# Output of a DFT surrogate for materials that may not exist (not simulated directly)

Calculations on Pa2GeO6 in Ccce with ML-HSE06 hybrid DFT yield a mass density of 8.01 g/cc. Calculations on half-Heusler LiBeN with ML-r²SCAN+rVV10 yield a mass density of 2.37 g/cc. With ML-r2SCAN meta-GGA, we obtain for SrLaRu2Ge2 in P4mm a mass density of 6.99 g/cc. Calculations on MgRhGa5 in P4/mmm with ML-r2SCAN meta-GGA yield a mass density of 6.63 g/cc. With ML-r2SCAN meta-GGA, we obtain for LaGaO4 in I41md a mass density of 5.84 g/cc. With ML-r2SCAN meta-GGA, we obtain for Ba4PtTi3Se12 in P3m1 a mass density of 5.80 g/cc. With ML-r2SCAN meta-GGA, we obtain for BaMgNb2O6 in Fm-3m a mass density of 5.98 g/cc. With ML-r2SCAN meta-GGA, we obtain for Ti3PbC in Cmcm a mass density of 7.57 g/cc. Calculations on La2Ir4GaSn3 in I41/acd with ML-r2SCAN meta-GGA yield a mass density of 11.5 g/cc. Calculations on MgCdInIrTeO8 in P21 with ML-HSE06 hybrid DFT yield a mass density of 7.36 g/cc. With ML-r2SCAN meta-GGA, we obtain for Pm2HgSe in P4/mmm a mass density of 8.66 g/cc. Calculations on NaNb2TeS10 in C2/c with ML-r²SCAN+rVV10 yield a mass density of 3.31 g/cc.